ML estimates for known or invented materials (not simulated directly)

Calculations on Hf2Ni3Mo8S20 (Pbam) with ML-r2SCAN+rVV10 yield a stiffness coefficient c13 of 34 GPa. With ML-r²SCAN, we obtain for Zr₂Pd₂In (P4/mbm) a stiffness coefficient c13 of 110 GPa. Calculations on Sr2Al9Au (Cmmm) with ML-r²SCAN yield a stiffness coefficient c13 of 44 GPa. With ML-r²SCAN, we obtain for Y4C2TeP (P-6m2) a stiffness coefficient c13 of 52 GPa. With ML-r²SCAN, we obtain for Sr2PtZn3Ge4 (P-4m2) a stiffness coefficient c13 of 58 GPa. With ML-r²SCAN, we obtain for Pt₇Rh₈ (P2/m) a stiffness coefficient c13 of 182 GPa. With ML-r2SCAN+rVV10, we obtain for Nb₃InBi (Cmce) a stiffness coefficient c13 of 61 GPa. Calculations on YPtHg (P-62m) with ML-r²SCAN yield a stiffness coefficient c13 of 93 GPa. Calculations on Na₃Zn₂₀In₂Ga₁₀ (I4/mmm) with ML-r²SCAN yield a stiffness coefficient c13 of 41 GPa. Calculations on La₈Ag₂Sn₈Ru₃ (C2/m) with ML-r²SCAN yield a stiffness coefficient c13 of 40 GPa. With ML-r²SCAN, we obtain for Mn₁₈Al₂IrPt₁₅ (Pmmm) a stiffness coefficient c13 of 128 GPa. With ML-r²SCAN, we obtain for Ca₃Pd₂Pt₂ (Pbcm) a stiffness coefficient c13 of 57 GPa.